# Estimates from a network trained on simulations for known or invented materials (not simulated directly)

1. Sn2Zn (I4/mmm): ML-r2SCAN plasma frequency 9.4 eV
2. LiGaSi2As4 (#121), (1 0 0) surface plane: ML-r2SCAN ionization energy 4.9 eV
3. Nb4MoRu6Au3 (#12): ML-r2SCAN shear modulus 88 GPa
4. Si2PNCl2 (#143), Te substituting for Cl (TeCl): an ML model of the study of a defect (r2SCAN+rVV10, against HSE06's band edges, with one trapped carrier's self-interaction removed) (remark: further charges may be stable) defect's formation energy in mid-gap, under the growth that favours it 1.6 eV